Estimates for ideal, clean interfaces

1. Zn(0001) (P6_3/mmc)/SiO2(001) (P4_12_12) stack: ML-estimated r2SCAN+rVV10 (remark: this method failed a lab check: work of separation) ideal work of separation (W_sep) 1.11 J m⁻²
2. Sn(110) (I4_1/amd)/AlInAs2(100) (P-4m2) [zincblende (110)] stack: ML-estimated r2SCAN+rVV10 (remark: this method failed a lab check: work of separation) ideal work of separation (W_sep) 0.87 J m⁻²
3. TaP(001) (I4_1md)/Gd2BiO2(103) (I4/mmm) stack: ML-estimated r2SCAN+rVV10 ideal work of separation (W_sep) 3.1 J m⁻²
4. Pmn21 Cu2CdSiSe4(110) on P-3m1 SrZn2As2(10-11): ML-estimated r2SCAN+rVV10 ideal work of separation (W_sep) 0.45 J m⁻²
5. SiO2(100) (rutile structure)/RuAl(110) interface: ML-estimated r2SCAN+rVV10 (remark: this method failed a lab check: a work of adhesion's change between two substrates) separation work 0.5 J m⁻²
6. R-3m SrCN2(11-20) on R3m MoS2(0001): ML-estimated r2SCAN+rVV10 ideal work of separation (W_sep) 0.4 J m⁻²
7. Ca(111) (Fm-3m)/PdHg(111) (P4/mmm) stack: ML-estimated r2SCAN+rVV10 ideal work of separation (W_sep) 2.56 J m⁻²
8. Hf5Si3(10-10) (P6_3/mcm)/CrB(010) (Cmcm) stack: ML-estimated r2SCAN+rVV10 ideal work of separation (W_sep) 4.63 J m⁻²
9. SrSnO3(101) (Pnma)/LaSF(101) (P4/nmm) stack: ML-estimated r2SCAN+rVV10 ideal work of separation (W_sep) 1.47 J m⁻²
10. TlInS2(0001) (P6_3/mmc)/MgTe(10-10) (P6_3mc) stack: ML-estimated r2SCAN+rVV10 ideal work of separation (W_sep) 0.24 J m⁻²
11. GeO2(110) (rutile structure)/Ba(110) interface: ML-estimated r2SCAN+rVV10 (remark: this method failed a lab check: a work of adhesion's change between two substrates) separation work 2.08 J m⁻²
12. Pm-3m MgAu(111) on Pm-3m YbIn(111): ML-estimated r2SCAN+rVV10 ideal work of separation (W_sep) 2.08 J m⁻²
13. BaZnO2(10-10) (P3_121)/ScPO4(100) (I4_1/amd) stack: ML-estimated r2SCAN+rVV10 ideal work of separation (W_sep) 1.51 J m⁻²
14. SiC(10−10) (4H structure)/Sr(111) interface: ML-estimated r2SCAN+rVV10 (remark: this method failed its lab check) separation work 2.22 J m⁻²
15. V3Ge(100) (Pm-3n)/Nb2Se(001) (C2/m) stack: ML-estimated r2SCAN+rVV10 ideal work of separation (W_sep) 2.2 J m⁻²
16. BaSnO3(110) (Pm-3m)/NaAlF4(010) (Cmcm) stack: ML-estimated r2SCAN+rVV10 ideal work of separation (W_sep) 0.45 J m⁻²
17. GeO2(101) (rutile structure)/CoAl(110) interface: ML-estimated r2SCAN+rVV10 (remark: this method failed a lab check: a work of adhesion's change between two substrates) separation work 2.29 J m⁻²
18. Cu(100) (Fm-3m)/WSi2(110) (I4/mmm) stack: ML-estimated r2SCAN+rVV10 ideal work of separation (W_sep) 3.45 J m⁻²
19. SrO-terminated SrTiO3(001) (cubic perovskite type)/Zn(0001) interface: ML-estimated r2SCAN+rVV10 (remark: this method failed a lab check: a work of adhesion's change between two substrates) separation work 0.66 J m⁻²
20. NdB3O6(10-1) (C2/c)/BiInO3(110) (Pna2_1) stack: ML-estimated r2SCAN+rVV10 ideal work of separation (W_sep) 1.1 J m⁻²
21. La2SiO5(−101) (X1 oxyorthosilicate type)/Ir(001) interface: ML-estimated r2SCAN+rVV10 (remark: this method failed a lab check: a work of adhesion's change between two substrates) separation work 1.28 J m⁻²
22. Nb3Si2(100) (P4/mbm)/InSe(0001) (P6_3/mmc) stack: ML-estimated r2SCAN+rVV10 (remark: this method failed a lab check: work of separation) ideal work of separation (W_sep) 1.79 J m⁻²
23. Mg(10-11) (P6_3/mmc)/TaIr3(110) (Pm-3m) stack: ML-estimated r2SCAN+rVV10 ideal work of separation (W_sep) 3.94 J m⁻²
24. InTe(111) (Fm-3m)/MgPd(100) (Pm-3m) stack: ML-estimated r2SCAN+rVV10 ideal work of separation (W_sep) 2.06 J m⁻²
25. WSi2(110) (molybdenum disilicide type)/Pd(001) interface: ML-estimated r2SCAN+rVV10 (remark: this method has passed no lab check, and failed one on pairs that react) separation work 4.37 J m⁻²
26. CaZrO3(010) (Pnma)/Cu2SnS3(010) (Cc) stack: ML-estimated r2SCAN+rVV10 ideal work of separation (W_sep) 1.07 J m⁻²
27. Mg(0001) (P6_3/mmc)/AlGaAs2(100) (P-4m2) [zincblende (110)] stack: ML-estimated r2SCAN+rVV10 (remark: this method failed a lab check: work of separation) ideal work of separation (W_sep) 1.07 J m⁻²
28. Zr9S2(101) (I4_1/amd)/Sr2NI(10-14) (R-3m) stack: ML-estimated r2SCAN+rVV10 (remark: this method failed a lab check: work of separation) ideal work of separation (W_sep) 1.37 J m⁻²
29. AgTaF6(001) (P4_2/mcm)/Na2HgO2(110) (I4/mmm) stack: ML-estimated r2SCAN+rVV10 ideal work of separation (W_sep) 0.61 J m⁻²
30. B(01-12) (R-3m)/CuBS2(101) (I-42d) stack: ML-estimated r2SCAN+rVV10 ideal work of separation (W_sep) 2.34 J m⁻²
31. RbAlF4(100) (P4/mbm)/InI(001) (Cmcm) stack: ML-estimated r2SCAN+rVV10 ideal work of separation (W_sep) 0.35 J m⁻²
32. ZrB12(100) (Fm-3m)/Ag(111) (Fm-3m) stack: ML-estimated r2SCAN+rVV10 ideal work of separation (W_sep) 1.93 J m⁻²